Surrogate-model predictions

ML-estimated r2SCAN+rVV10 run on Mo2N (101) [I4_1/amd] covered by MoB (001) [I4_1/amd] finished: work of separation = 4.99 J/m²
ML-estimated r2SCAN+rVV10 run on Pa-3 PdAs2(110) on P-4m2 AlInAs2(100) [zincblende (110)] (remark: this method failed a lab check: work of separation) finished: work of separation = 1.43 J/m²
ML-estimated r2SCAN+rVV10 run on BeTe (100) [F-43m] covered by Fe (110) [Im-3m] (remark: this method failed a lab check: work of separation) finished: work of separation = 1.71 J/m²
ML-estimated r2SCAN+rVV10 run on Nb (110)/SrF2 (110) stack (remark: this method failed a lab check: a work of adhesion's change between two substrates) finished: work of separation = 0.67 J/m²
ML-estimated r2SCAN+rVV10 run on BeSe (110) [F-43m] covered by Cu (100) [Fm-3m] (remark: this method failed a lab check: work of separation) finished: work of separation = 1.04 J/m²
ML-estimated r2SCAN+rVV10 run on Sr4P2O (001) [I4/mmm] covered by Mo5Si3 (100) [I4/mcm] (remark: this method failed a lab check: work of separation) finished: work of separation = 1.78 J/m²
ML-estimated r2SCAN+rVV10 run on FeNi3 (111) [Pm-3m] covered by TiTc (100) [Pm-3m] finished: work of separation = 4.67 J/m²
ML-estimated r2SCAN+rVV10 run on Cr(110) on Ru-ended RuSi(111) (caesium chloride structure) (remark: this method has passed no lab check, and failed one on pairs that react) finished: work of separation = 4.03 J/m²
ML-estimated r2SCAN+rVV10 run on RbNdS2 (10-14) [R-3m] covered by TiSi2 (001) [Fddd] (remark: this method failed a lab check: work of separation) finished: work of separation = 0.82 J/m²
ML-estimated r2SCAN+rVV10 run on Pnma Ni2Si(001) on Imma BaAg2(121) finished: work of separation = 2.13 J/m²
ML-estimated r2SCAN+rVV10 run on Pm-3m Ni3Si(100) on I-42d AgGaTe2(110) (remark: this method failed a lab check: work of separation) finished: work of separation = 2.31 J/m²
ML-estimated r2SCAN+rVV10 run on Y (0001)/MoO2 (100) stack (remark: this method has passed no lab check, and failed one on pairs that react) finished: work of separation = 3.29 J/m²
ML-estimated r2SCAN+rVV10 run on R-3m YOF(0001) on R-3m Sb2Te3(0001) finished: work of separation = 0.25 J/m²
ML-estimated r2SCAN+rVV10 run on Pnma Ni2Si(100) on Pm-3m CsCl(110) (remark: this method failed a lab check: work of separation) finished: work of separation = 0.72 J/m²
ML-estimated r2SCAN+rVV10 run on Cs2S3 (010) [Cmc2_1] covered by V3Sn (100) [Pm-3n] (remark: this method failed a lab check: work of separation) finished: work of separation = 1.96 J/m²
ML-estimated r2SCAN+rVV10 run on Fm-3m Ca(100) on P6/mmm LaGa2(10-11) finished: work of separation = 1.55 J/m²
ML-estimated r2SCAN+rVV10 run on Pca21 CoAsS(010) on P4/nmm LaCuOS(001) finished: work of separation = 1.21 J/m²
ML-estimated r2SCAN+rVV10 run on TaRuSb (110) [F-43m] covered by CuAlS2 (110) [I-42d] finished: work of separation = 1.47 J/m²
ML-estimated r2SCAN+rVV10 run on P63/mmc Ti2GaC(10-10) on Pmc21 AlGaN2(010) [wurtzite (10-10)] (remark: this method failed a lab check: work of separation) finished: work of separation = 1.61 J/m²
ML-estimated r2SCAN+rVV10 run on Zr (10-10) [P6_3/mmc] covered by HfN (100) [Fm-3m] finished: work of separation = 2.9 J/m²
ML-estimated r2SCAN+rVV10 run on Ni(111) on YAlO3(001) (orthorhombic perovskite structure) (remark: this method failed a lab check: a work of adhesion's change between two substrates) finished: work of separation = 1.63 J/m²
ML-estimated r2SCAN+rVV10 run on NdSF (001) [P4/nmm] covered by Nd2O2S (0001) [P-3m1] finished: work of separation = 0.6 J/m²
ML-estimated r2SCAN+rVV10 run on KNbO3 (100) [Amm2] covered by PbTiO3 (100) [P4mm] finished: work of separation = 1.09 J/m²
ML-estimated r2SCAN+rVV10 run on Rh2S3 (100) [Pbcn] covered by SiC (100) [F-43m] finished: work of separation = 3.4 J/m²
ML-estimated r2SCAN+rVV10 run on LuS (100) [Fm-3m] covered by LuIr2 (111) [Fd-3m] finished: work of separation = 2.99 J/m²
ML-estimated r2SCAN+rVV10 run on Ga2AsP (001) [P-4m2] [zincblende (100)] covered by PrPt2 (100) [Fd-3m] (remark: this method failed a lab check: work of separation) finished: work of separation = 2.79 J/m²
ML-estimated r2SCAN+rVV10 run on P-6m2 WN(0001) on P6/mmm VB2(10-11) finished: work of separation = 5.45 J/m²
ML-estimated r2SCAN+rVV10 run on Co (10-11) [P6_3/mmc] covered by Ti3O (10-10) [P-31c] finished: work of separation = 4.3 J/m²
ML-estimated r2SCAN+rVV10 run on Pb (001)/YB6 (111) stack (remark: this method has passed no lab check, and failed one on pairs that react) finished: work of separation = 0.71 J/m²
ML-estimated r2SCAN+rVV10 run on PtTe (0001) [R-3m] covered by Ti2Se (010) [Pnnm] finished: work of separation = 1.65 J/m²
ML-estimated r2SCAN+rVV10 run on P63/mmc Ti2GaN(0001) on P63/m PrBr3(10-10) (remark: this method failed a lab check: work of separation) finished: work of separation = 1.09 J/m²
ML-estimated r2SCAN+rVV10 run on CaHI (001) [P4/nmm] covered by NbIr3 (100) [Pm-3m] (remark: this method failed a lab check: work of separation) finished: work of separation = 0.85 J/m²